Rough figures, taken from calculations and perturbed at random.

The entry for thallium substituted for germanium or silicon at the interface of Si0.5Ge0.5 grown on Si(001) (1.69·10¹⁴ at./cm²) (remark: the alloy is an ordered stand-in) records the approximate HSE energy for Si-site substitution in the Si0.5Ge0.5 interior with respect to the main interfacial site as about -0.10 eV.
Property: E(interstitial in GaN bulk) − E(main interface site); system: the chlorine interstitial at the interface between AlN and the GaN(0001) substrate (2.85·10¹⁴ at./cm²); approximate r²SCAN value: about 0.20 eV.
Based on approximate HSE, the relative energy (As site in the 2nd atomic layer of GaAs vs. main interface site) for interfacial As-site P in the Al0.25Ga0.75As/GaAs(001) heterostructure (1.56·10¹⁴ at./cm²) is estimated at about 0.0 eV.
Approximate r²SCAN ΔE vs. main interface site (substitutional, Ge atomic layer 4) for silicon occupying the germanium site at the interface of GaAs grown on (110)-oriented germanium (1.46·10¹⁴ at./cm²): 0.1 eV.
Going by approximate HSE, the E(interstitial in AlAs bulk) − E(main interface site) for the copper interstitial at the interface between AlAs and the GaAs(001) substrate (1.56·10¹⁴ at./cm²) should be -0.03 eV.
For the relative energy (Ge site in the 2nd atomic layer of Si0.5Ge0.5 vs. main interface site) for thallium substituted for germanium or silicon at the interface of Si0.5Ge0.5 grown on Si(111) (1.95·10¹⁴ at./cm²) (remark: the alloy is an ordered stand-in), the approximate r²SCAN value is about 0.01 eV.
The entry for Si incorporated on Ga or In sites at the In0.25Ga0.75As/GaAs(001) heterojunction interface (1.56·10¹⁴ at./cm²) records the approximate HSE energy for Ga-site substitution in the GaAs interior with respect to the main interfacial site as 0.07 eV.
